- MoGe (space group P213): ML-PBEsol+SOC resistivity ρ at 300 K 51 μΩ cm
- hexagonal Zr2PbN (space group P6_3/mmc): ML-DFT-PBEsol resistivity ρ at 300 K 19.0 μΩ cm
- Mn3SnGe2 (space group P6/mmm): ML-DFT-PBEsol resistivity ρ at 300 K 40.8 μΩ cm
- Bi<sub>2</sub>Mg<sub>4</sub>Ti<sub>4</sub>W<sub>3</sub>Zr<sub>8</sub> (space group I4/mcm, No. 140): ML-PBEsol+SOC resistivity ρ at 300 K 137 μΩ cm
- calcium yttrium platinum phosphide (CaYPt<sub>2</sub>P<sub>2</sub>) (space group P-3m1, No. 164): ML-DFT-r2SCAN resistivity ρ at 300 K 22.2 μΩ cm
- Co<sub>2</sub>Pt intermetallic (space group Pnma, No. 62): ML-DFT-r2SCAN resistivity ρ at 300 K 6.5 μΩ cm
- IrGa (space group Pm-3m): ML-DFT-r2SCAN resistivity ρ at 300 K 9.7 μΩ cm
- SrRhGe (space group Pnma): ML-DFT-r2SCAN resistivity ρ at 300 K 55 μΩ cm
- Zr<sub>2</sub>CrAg intermetallic (space group Fm-3m, No. 225): ML-DFT-r2SCAN resistivity ρ at 300 K 39.4 μΩ cm
- Sc2Ga17Ag2Ru3 (space group C2/c): ML-DFT-r2SCAN resistivity ρ at 300 K 70 μΩ cm
- lanthanum nickel silicide (LaNiSi<sub>2</sub>) (space group Cmcm, No. 63): ML-PBEsol+SOC resistivity ρ at 300 K 24.3 μΩ cm
- calcium iron germanide (CaFe<sub>4</sub>Ge) (space group P6/mmm, No. 191): ML-DFT-PBEsol resistivity ρ at 300 K 28.6 μΩ cm